Estimates for ideal, clean interfaces

V$_{2}$C(110) grown on MgSiN$_{2}$(010) | ML-r²SCAN+rVV10 (remark: this method failed a lab check: work of separation) | work of separation 3.05 J m-2